These calculated values have been blurred a little, so none is exact

Compound	Symmetry	System	Method	Remark	Result
diamond-cubic germanium	Fd3̄m, No. 227	Li-Si pair (Liᵢ–Si_{Ge})	approximate HSE06	-	association energy (energy released on pairing) for neutral pair from neutral constituents 0.03 eV
monoclinic hafnium oxide	-	Y-S pair (YHf–SO)	approximate HSE06	a level of S_O–Y_Hf may be missing	association energy (energy released on pairing) for E_F at the CBM 0.08 eV
β-silicon nitride	-	vacancy-Hf pair (VN–HfSi)	approximate HSE06	-	association energy (energy released on pairing) for (Hf_{Si}–Vac_{N})⁰ from Hf_{Si}⁰ + Vac_{N}⁰ 2.1 eV
c-indium oxide	-	N-F pair (NO–FO)	approximate HSE06	-	association energy (energy released on pairing) for neutral pair from neutral constituents 1.13 eV
monoclinic ZrO2	P21/c	F on O's site next to Mg on Zr's site	approximate HSE06	the host may rearrange around F_O–Mg_Zr(+1)	association energy (energy released on pairing) for (F_{O}–Mg_{Zr})¹⁺ from F_{O}¹⁺ + Mg_{Zr}⁰ 0.88 eV
BeO (beryllium oxide)	P6₃mc, No. 186	interstitial Pt diffusion, wurtzite, q=+2	approximate r2SCAN	-	ΔE_m for 3D migration 0.96 eV
2H-WSe2	P63/mmc	Re on W's site next to a vacancy of W	approximate HSE06	-	(1−/0) defect level above the top of the valence band 0.32 eV
InGaZnO₄ (IGZO)	P2/m, No. 10	H-Sn pair (Hᵢ–Sn_{Ga}), chemically ordered alloy	approximate HSE06	-	(0/2+) defect level above the top of the valence band 3.04 eV
AlAs (aluminum arsenide)	F4̄3m, No. 216	vacancy-mediated Se diffusion on the As sublattice, zinc-blende, q=-2	approximate r2SCAN	-	ΔE_m for 3D migration 2.88 eV
alpha-quartz silica	P3₂21, No. 154	Ga-C pair (GaSi–CO)	approximate HSE06	C_O–Ga_Si can rearrange into a lower defect	(1−/0) defect level above the top of the valence band 4.45 eV
zinc-blende GaAs	F-43m	Cu on Ga's site next to Sn on Ga's site	approximate HSE06	-	association energy (energy released on pairing) for (Cu_{Ga}–Sn_{Ga})¹⁻ from Cu_{Ga}²⁻ + Sn_{Ga}¹⁺ 0.88 eV
diamond cubic silicon	-	Te-vacancy complex (VSi–TeSi)	approximate HSE06	-	(1−/0) defect level above the top of the valence band 1.03 eV
sinoite (disilicon dinitride oxide)	-	B-B pair (BSi–BSi)	approximate HSE06	the host may rearrange around B_Si–B_Si(+1)	association energy (energy released on pairing) for (B_{Si}–B_{Si})¹⁺ from B_{Si}⁰ + B_{Si}¹⁺ 2.09 eV
α-alumina	-	N at the O position (NO)	approximate HSE06	-	(0/1+) defect level above the top of the valence band 1.21 eV
YOF (yttrium oxyfluoride)	R3̄m, No. 166	interstitial C diffusion, rhombohedral, q=-2	approximate r2SCAN	At the highest saddle the closed shell isn't the lowest electronic state	migration energy for two-dimensional diffusion in the (0 0 1) plane 2.01 eV
beta-gallium oxide	C2/m, No. 12	Ga-Al pair (Gaᵢ–Al_{Ga})	approximate HSE06	-	association energy (energy released on pairing) for E_F at midgap 0.46 eV
HfZrO4	Pc	vacancy of O next to a vacancy of Zr, an ordered alloy	approximate HSE06	the host may rearrange around v_O–v_Zr(+1); the host may rearrange around v_O–v_Zr(0)	(0/1+) defect level above the top of the valence band 1.15 eV
4H-silicon carbide	-	vacancy-Ti pair (VC–TiSi)	approximate HSE06	-	association energy (energy released on pairing) for (Ti_{Si}–Vac_{C})²⁺ from Ti_{Si}⁰ + Vac_{C}²⁺ 0.18 eV
Sc₂O₃ (scandium oxide)	Ia3̄, No. 206	vacancy-mediated Ga diffusion on the Sc sublattice, bixbyite, q=-3	approximate HSE06	-	ΔE_m for 3D migration 2.22 eV
wurtzite zinc oxide	P6₃mc, No. 186	Cl-Ag pair (ClO–AgZn)	approximate HSE06	-	(0/1+) defect level below the bottom of the conduction band 1.4 eV
C	Fd-3m	Al on C's site next to Ge on C's site	approximate HSE06	-	association energy (energy released on pairing) for (Al_{C}–Ge_{C})⁰ from Al_{C}⁰ + Ge_{C}⁰ -0.56 eV
AlN (aluminum nitride)	P6₃mc, No. 186	interstitial Cl diffusion, wurtzite, q=-1	approximate r2SCAN	r2SCAN's barrier changed by +0.32 eV from the smaller supercell to the larger, so it may not be converged in the cell's size	migration energy for two-dimensional diffusion in the (0 0 1) plane 1.06 eV
HfSiO₄ (hafnium silicate)	I4₁/amd, No. 141	vacancy-F pair (VO–FO)	approximate HSE06	-	association energy (energy released on pairing) for (F_{O}–Vac_{O})¹⁺ from F_{O}¹⁺ + Vac_{O}⁰ 0.78 eV
rutile germanium dioxide	-	Ga-As pair (GaGe–AsGe)	approximate HSE06	-	association energy (energy released on pairing) for neutral pair from neutral constituents 3.93 eV
alpha-gallium nitride	-	F-F pair (FN–FN)	approximate HSE06	-	association energy (energy released on pairing) for (F_{N}–F_{N})²⁺ from F_{N}⁰ + F_{N}²⁺ 0.74 eV
Y₂O₃ (yttrium oxide)	Ia3̄, No. 206	interstitial In diffusion, bixbyite, q=+1	approximate HSE06	-	ΔE_m for 3D migration 1.03 eV
antiferrodistortive strontium titanate	-	Mg-Al pair (MgTi–AlTi)	approximate HSE06	sensitive to the host's soft mode; the perfect host can distort, which the reference lacks	association energy (energy released on pairing) for (Al_{Ti}–Mg_{Ti})³⁻ from Al_{Ti}¹⁻ + Mg_{Ti}²⁻ -0.54 eV
hexagonal La2O3	P-3m1	Ge on La's site next to Ge on La's site	approximate HSE06	-	(2−/0) defect level below the bottom of the conduction band 1.91 eV
LaAlO3	R-3c	Fe migration by the interstitial mechanism, rhombohedral, charge 0	approximate r2SCAN	At the highest saddle the closed shell isn't the lowest electronic state; If the spin changes on the way, to 2 unpaired electrons, the barrier in r2SCAN could be as low as 1.96 eV; If the spin changes on the way, to 2 unpaired electrons, the barrier in HSE06 could be as low as 1.80 eV	ΔE_m for 3D migration 2.27 eV
CdTe (cadmium telluride)	F4̄3m, No. 216	interstitial vanadium diffusion, zinc-blende, q=+2, unpaired electrons: 3	approximate r2SCAN	The search reached its limit of time before it had tried every likely hop, so a lower path is likelier than usual; By the program's test, r2SCAN's top is a crossing of two electronic states, and not a smooth saddle	ΔE_m for 3D migration 0.72 eV
zircon-type ZrSiO₄	-	H-vacancy pair (Hᵢ–Vac_{Zr})	approximate HSE06	-	(3−/1−) defect level above the top of the valence band 2.52 eV